Estimates from a network trained on simulations for possibly hypothetical materials:

formula & theory & remark & barrier height for holes going from the first layer to the second layer [eV] \\
\hline
interface of Hg0.4375Zn0.5625S0.5Se0.5 with Si0.8125Ge0.09375Sn0.09375, (001) orientation, at the in-plane lattice constant of Ge & ML-HSE06 + SOC & this method failed a lab check & -0.78 \\
interface of Ga0.5In0.5As with In0.6875Al0.125Ga0.1875As0.5P0.5, (001) orientation, at the in-plane lattice constant of InP & ML-HSE06 + SOC & this method failed a lab check & 0.25 \\
interface of In0.9375Al0.0625As0.5P0.5 with Ga0.5625Al0.4375Sb, (110) orientation, at the in-plane lattice constant of InAs & ML-HSE06 + SOC & this method failed a lab check & -0.63 \\
In0.1875Al0.8125N/Al0.375Ga0.625N on Mg0.3125Zn0.6875O(10−10) & ML-HSE06 + SOC & this method failed a lab check & -0.16 \\
interface of ZnTe with In0.6875Ga0.3125As0.4375Sb0.5625, (001) orientation, at the in-plane lattice constant of InP & ML-HSE06 + SOC & this method failed a lab check & -0.60 \\
interface of CdSe with Hg0.125Zn0.875Se0.1875Te0.8125, (001) orientation, at the in-plane lattice constant of CdS & ML-HSE06 + SOC & this method failed a lab check & -0.84 \\
interface of AlSb0.125P0.875 with ZnS, (001) orientation, at the in-plane lattice constant of GaAs & ML-HSE06 + SOC & this method failed a lab check & 0.95 \\
interface of In0.9375Al0.0625As0.5P0.5 with AlAs, (110) orientation, at the in-plane lattice constant of Ge & ML-HSE06 + SOC & this method failed a lab check & 0.61 \\
interface of Cd0.625Zn0.375Se with In0.1875Al0.8125As0.8125Sb0.1875, (001) orientation, at the in-plane lattice constant of In0.25Al0.75As & ML-HSE06 + SOC & this method failed a lab check & -0.72 \\
interface of Al0.5625Ga0.4375P0.6875Sb0.3125 with Ge, (110) orientation, at the in-plane lattice constant of Si0.25Ge0.75 & ML-HSE06 + SOC & this method failed a lab check & -0.70 \\
interface of InSb with Al0.75Ga0.25As0.375P0.625, (001) orientation, at the in-plane lattice constant of GaSb & ML-HSE06 + SOC & this method failed a lab check & 1.04 \\
interface of AlSb with Ga0.625Al0.375As, (001) orientation, at the in-plane lattice constant of GaAs & ML-HSE06 + SOC & this method failed a lab check & 0.93 \\
AlAs0.625Sb0.375/InN on InP(001) & ML-HSE06 + SOC & this method failed a lab check & 0.08 \\
interface of In0.3125Al0.1875Ga0.5N with Ga0.8125In0.1875N, (0001) orientation, at the in-plane lattice constant of GaN & ML-HSE06 + SOC & this method failed a lab check & 0.00 \\
interface of Ga0.875In0.125As with In0.25Al0.625Ga0.125P, (001) orientation, at the in-plane lattice constant of Al0.9375Ga0.0625As & ML-HSE06 + SOC & this method failed a lab check & 0.79 \\
interface of Ga0.5In0.5P with AlSb0.1875N0.8125, (001) orientation, at the in-plane lattice constant of GaAs & ML-HSE06 + SOC & this method failed a lab check & 0.35 \\
interface of In0.0625Al0.9375As0.25P0.75 with Ga0.8125Al0.1875As, (001) orientation, at the in-plane lattice constant of GaP & ML-HSE06 + SOC & this method failed a lab check & -0.89 \\
Al0.25Ga0.75P/In0.3125Al0.25Ga0.4375As on InP(001) & ML-HSE06 + SOC & this method failed a lab check & -0.10 \\
interface of Ga0.875Al0.125Sb with In0.3125Ga0.6875As0.3125Sb0.6875, (001) orientation, at the in-plane lattice constant of AlAs0.125Sb0.875 & ML-HSE06 + SOC & this method failed a lab check & 0.05 \\
interface of Ga0.1875In0.8125As with GaAs, (001) orientation, at the in-plane lattice constant of GaAs & ML-HSE06 + SOC & this method failed a lab check & 0.29 \\
interface of In0.75Ga0.25As0.5625P0.4375 with Al0.125In0.875As, (001) orientation, at the in-plane lattice constant of In0.375Ga0.625As & ML-HSE06 + SOC & this method failed a lab check & -0.21 \\
CdTe/ZnTe on Zn0.625Cd0.375Te(001) & ML-HSE06 + SOC & this method failed a lab check & 0.06 \\
interface of In0.75Ga0.25As0.5625P0.4375 with Mg0.5625Cd0.4375S, (001) orientation, at the in-plane lattice constant of InP & ML-HSE06 + SOC & this method failed a lab check & 1.63 \\
interface of Ga0.875In0.125Sb with AlP0.4375As0.5625, (001) orientation, at the in-plane lattice constant of Al0.8125Ga0.1875P & ML-HSE06 + SOC & this method failed a lab check & 2.06 \\
interface of In0.8125Al0.1875As0.8125Sb0.1875 with In0.6875Al0.3125As0.125P0.875, (001) orientation, at the in-plane lattice constant of In0.875Al0.125As & ML-HSE06 + SOC & this method failed a lab check & 0.43 \\
In0.5625Ga0.4375As/Hg0.5Zn0.1875Mg0.3125S0.1875Se0.8125 on InP(001) & ML-HSE06 + SOC & this method failed a lab check & 0.72 \\
interface of In0.625Al0.375As0.6875Sb0.3125 with AlP, (110) orientation, at the in-plane lattice constant of GaSb & ML-HSE06 + SOC & this method failed a lab check & 0.55 \\
interface of In0.0625Al0.0625Ga0.875N with Ga0.25Al0.75N, (0001) orientation, at the in-plane lattice constant of GaN & ML-HSE06 + SOC & this method failed a lab check & 0.45 \\
interface of Ga0.8125Al0.1875N with In0.125Al0.3125Ga0.5625N, (0001) orientation, at the in-plane lattice constant of GaN & ML-HSE06 + SOC & this method failed a lab check & -0.09 \\
In0.9375Ga0.0625As/In0.5Ga0.5As0.875P0.125 on InP(001) & ML-HSE06 + SOC & this method failed a lab check & 0.16 \\
interface of MgS with Zn0.6875Hg0.3125S, (001) orientation, at the in-plane lattice constant of Cd0.125Mg0.875S0.9375Se0.0625 & ML-HSE06 + SOC & this method failed a lab check & -1.27 \\
interface of Ga0.9375In0.0625As with In0.25Al0.75As0.75Sb0.25, (110) orientation, at the in-plane lattice constant of InP & ML-HSE06 + SOC & this method failed a lab check & 0.20 \\